crystal & space group & system & functional & specific surface energy [J/m2] \\
\hline
orthorhombic IrGeAs (100) surface & Pmn2_1 & - & ML-DFT-r2SCAN & 1.55 \\
TaNb7Mo48W24 & P-62m & (0001) surface & ML-DFT-r2SCAN & 3.27 \\
VO2F & P31m & (10-11) surface & ML-DFT-r2SCAN & 0.30 \\
orthorhombic Sc3Zn2Cu4Rh13 (010) surface & Cmcm & - & ML-DFT-r2SCAN & 1.82 \\
BaMgSi6 & P-421m & (210) surface & ML-DFT-r2SCAN & 0.75 \\
tetragonal Li4BaBi3 (113) surface & P4/mmm & - & ML-r2SCAN+rVV10 & 0.59 \\
orthorhombic Rb2WS4 (102) surface & Pnma & - & ML-r2SCAN+rVV10 & 0.26 \\
Ta3Sb & P4/mmm & (110) surface & ML-DFT-r2SCAN & 1.60 \\